Machine-learning estimates, not calculations

- TiC(100) grown on cubic La(111): ML-predicted r²SCAN+rVV10 work of interfacial separation 2.44 J m-2
- Al(110) grown on HfB$_{2}$(10$\bar{1}$1): ML-predicted r²SCAN+rVV10 work of interfacial separation 2.6 J m-2
- Nb$_{4}$AlC$_{3}$(0001) grown on CsN$_{3}$(100): ML-predicted r²SCAN+rVV10 (remark: this method failed a lab check: work of separation) work of interfacial separation 1.03 J m-2
- Ru$_{7}$B$_{3}$(0001) grown on PtIn$_{2}$(111): ML-predicted r²SCAN+rVV10 work of interfacial separation 2.75 J m-2
- PtTe(0001) grown on CrB(111): ML-predicted r²SCAN+rVV10 work of interfacial separation 1.33 J m-2
- MoP$_{2}$(010) grown on NiSb(10$\bar{1}$1): ML-predicted r²SCAN+rVV10 work of interfacial separation 1.89 J m-2
- NdAlO$_{3}$(10$\bar{1}$4) grown on GdAlO$_{3}$(100): ML-predicted r²SCAN+rVV10 work of interfacial separation 3.25 J m-2
- TaN(10$\bar{1}$1) (P$\bar{6}$m2) grown on GeSb$_{2}$Te$_{4}$(0001): ML-predicted r²SCAN+rVV10 (remark: this method failed a lab check: work of separation) work of interfacial separation 2.09 J m-2
- TaN(10$\bar{1}$1) (P$\bar{6}$2m) grown on CoPt(001): ML-predicted r²SCAN+rVV10 work of interfacial separation 3.88 J m-2
- Pd(111) grown on LaCuO$_{2}$(01$\bar{1}$2): ML-predicted r²SCAN+rVV10 (remark: this method failed a lab check: work of separation) work of interfacial separation 1.47 J m-2
- Mo$_{3}$Si(111) grown on RbTmO$_{2}$(0001): ML-predicted r²SCAN+rVV10 (remark: this method failed a lab check: work of separation) work of interfacial separation 0.5 J m-2
- ScPd$_{3}$(100) grown on K$_{2}$PtS$_{2}$(011): ML-predicted r²SCAN+rVV10 (remark: this method failed a lab check: work of separation) work of interfacial separation 1.13 J m-2
- Cu(100) grown on ZnSnP$_{2}$(100): ML-predicted r²SCAN+rVV10 (remark: this method failed a lab check: work of separation) work of interfacial separation 1.71 J m-2
- WSi$_{2}$(001) grown on TaMoN(001): ML-predicted r²SCAN+rVV10 work of interfacial separation 2.91 J m-2
- RuO$_{2}$(110) grown on cubic CdSe(100): ML-predicted r²SCAN+rVV10 (remark: this method failed a lab check: work of separation) work of interfacial separation 1.23 J m-2
- Pd$_{3}$Sn(100) grown on CuBr(100): ML-predicted r²SCAN+rVV10 (remark: this method failed a lab check: work of separation) work of interfacial separation 1.34 J m-2